# ML estimates for possibly hypothetical materials (not calculations)

| Crystal | Symmetry | Case | Theory | Remark | Result |
|---|---|---|---|---|---|
| Be0.6Nd0.4O1.03N0.11/GaN insulator-semiconductor interface | - | - | ML-r2SCAN with hybrid band edges | a learned potential made the glass; this method failed a lab check; 4f levels left out | electron barrier from GaN into Be0.6Nd0.4O1.03N0.11 1.72 eV |
| TiTe2 contact to monolayer SnS | - | - | ML-r2SCAN+rVV10 | - | unrelaxed work of adhesion 0.33 J m-2 |
| LaSrSbSe4 | Pnma, #62 | 300 K | ML-r2SCAN+rVV10 | - | lattice thermal conductivity without isotope scattering 0.95 W/(m·K) |
| amorphous TiO2–HfO2 (57 mol% TiO2, 43 mol% HfO2) | - | - | ML-r2SCAN+rVV10 | a learned potential made the glass | mass density 6.46 g/cc |